Values estimated by a neural network for real and hypothetical materials (not first-principles results):

With ML-r2SCAN with HSE06's shift, we obtain for amorphous Si65Sr19B16 oxynitride with 47% N (remark: a learned potential made the glass; this method failed a lab check) an estimated optical gap E_opt from Tauc extrapolation of 5.02 eV. With ML-HSE06, we obtain for the CdHBr(001) surface in P4/nmm, #129 (from the bulk band edges) an E_vac − E_VBM of 7.22 eV. With ML-r2SCAN, we obtain for amorphous Si48Ta34Al18 oxide (remark: a learned potential made the glass) an E_form of -2.95 eV/atom. With ML-r2SCAN+U, we obtain for BiTa3O9 in Cc (remark: without LO-TO splitting) an ω_max(Γ) of 963 1/cm. With ML-r2SCAN+rVV10 with HSE06 band edges, we obtain for a cubic Ge(100)/cubic MnS(100) stack a VBO (Ge relative to MnS) of 1.46 eV. Calculations on Sc3BS6 in Cmc21 with ML-GW (G₀W₀@r2SCAN) yield an estimated energy gap of 2.78 eV. Calculations on InP/GaAsSb (Sb content 37.5%), strained to In0.25Al0.75As (001) with ML-HSE06 + spin-orbit coupling (remark: this method failed a lab check) yield a VBO (InP relative to GaAs0.625Sb0.375) of -0.77 eV. With an ML model of a dielectric-dependent hybrid + spin-orbit coupling, we obtain for PbSnO3/Ba0.5Pb0.5SnO3, strained to Sr0.5Pb0.5Ti0.75Ge0.25O3 (001) (remark: this method failed a lab check) a CBO (Ba0.5Pb0.5SnO3 relative to PbSnO3) of -0.38 eV. With ML-r2SCAN+rVV10, we obtain for amorphous In0.55Ga0.24Zr0.21O1.605 (remark: a learned potential made the glass) an E of 113 GPa. Calculations on a neutral O vacancy in Pb12O17 in P2/m (O-rich) with ML-r2SCAN yield a ΔEf of 0.80 eV. Calculations on YLu3H12O12 in P-1 with ML-HSE06 yield an estimated energy gap of 6.08 eV. With ML-r2SCAN, we obtain for Pd15Ag6Fe2Ga in Pmc2_1, #26 a modulus of rigidity (G) of 46.1 GPa.